compound & theory & remark & interfacial cleavage energy [J/m^2] \\
\hline
CuAu(101) on Sr-ended SrHfO3(101) (orthorhombic perovskite structure) & ML-r²SCAN+rVV10 & this method failed a lab check & 1.0 \\
Rh(111) on ZnTiO3(10−14) & ML-r²SCAN+rVV10 & this method failed a lab check & 1.5 \\